Estimated by a model fitted to DFT

compound & theory & remark & work of separation [J/m^2] \\
\hline
TiIr3(110) deposited on K2S(110) & ML-predicted r²SCAN+rVV10 & this method failed a lab check: work of separation & 1.5 \\
In(110) deposited on ThN(100) & ML-predicted r²SCAN+rVV10 & - & 1.5 \\
LaSeF(10-10) deposited on TmOI(001) & ML-predicted r²SCAN+rVV10 & - & 0.1 \\
Hf5Si3(10-10) deposited on CrB4(101) & ML-predicted r²SCAN+rVV10 & - & 4 \\
Zn(0001) deposited on Pd(110) & ML-predicted r²SCAN+rVV10 & - & 3.9 \\
Ta3Al2C(110) deposited on Ni3Si(100) & ML-predicted r²SCAN+rVV10 & - & 5 \\
Sr2Nb2O7(010) deposited on Ca2SiO4(100) & ML-predicted r²SCAN+rVV10 & - & 1 \\
ScAl3(111) deposited on AlF3(10-11) & ML-predicted r²SCAN+rVV10 & this method failed a lab check: work of separation & 0.7 \\
I41/a SrMoO4(001) on I41/amd TiO2(112) & ML-predicted r²SCAN+rVV10 & - & 1.3 \\
CuAu(101) deposited on ZrS2(0001) & ML-predicted r²SCAN+rVV10 & this method failed a lab check: work of separation & 0.8 \\
HfMo2(110) deposited on InF3(10-14) & ML-predicted r²SCAN+rVV10 & this method failed a lab check: work of separation & 3.3 \\
I41/amd Mo2N(001) on Im-3m Li(111) & ML-predicted r²SCAN+rVV10 & - & 2.1 \\
Cu3Al(100) deposited on TiO2(100) (P4_2/mnm) & ML-predicted r²SCAN+rVV10 & this method failed a lab check: work of separation & 0.9 \\
Ta5Ge3(110) deposited on La2O2Se(0001) & ML-predicted r²SCAN+rVV10 & this method failed a lab check: work of separation & 2.1 \\
cubic ZrO2(110) deposited on LiZnP(110) & ML-predicted r²SCAN+rVV10 & - & 1.1 \\
Tc(0001) deposited on PtS(101) & ML-predicted r²SCAN+rVV10 & this method failed a lab check: work of separation & 2.9 \\